Compound; Symmetry; System; Theory; Remark; Formation energy with Fermi level in mid gap [eV]
ZnCd3O4; Pmn2_1; missing Zn atom, in the growth limit that most favours this defect; ML-r2SCAN with HSE06 band edges; further charges may be stable; 4.54